Estimated by a model fitted to DFT

| Formula | Theory | Ideal work of separation (W_sep) [J/m2] |
|---|---|---|
| AuSn(0001) with a LaRu2(110) overlayer | ML-estimated r2SCAN+rVV10 | 3.01 |